A fitted model's guesses for known or invented materials:

We ran ML-r²SCAN on Th3Rh2B2N3 (I4/mmm) and found that its imaginary permittivity ε″ at 633 nm is 6.9.

We ran ML-r²SCAN on TaOsCo11 (C2/m) and found that its product of resistivity and electron mean free path along the most favourable axis is 10.7 ×10⁻¹⁶ Ω m².

When Cs2CdF4 (I4/mmm) is calculated with ML-r²SCAN+SOC, the magnitude of the valence-band spin splitting is 0.00 meV.

When C3H7NO7Zn (P212121) is calculated with ML-r²SCAN+U shifted to the HSE06 gap, the Abbe number Vd is 62.3.

We ran ML-r²SCAN+rVV10 on amorphous Ge26As4Te56Se14 (remark: a learned potential made the glass) and found that its average distance between bonded atoms is 2.610 angstrom.

We ran ML-HSE06+SOC on Al0.9375Ga0.0625N/In0.25Al0.75N on ZnO(10−10) and found that its predicted energy gap of In0.25Al0.75N is 3.49 eV.

When germanium selenide (Cmcm) is calculated with ML-r²SCAN shifted to the HSE06 gap, the n at 589 nm is 4.98.

We ran ML-r²SCAN+SOC on Ac2Pr7Bi7O24 (C2/c) and found that its conduction band spin splitting parameter αc is 0.0000 eV Å.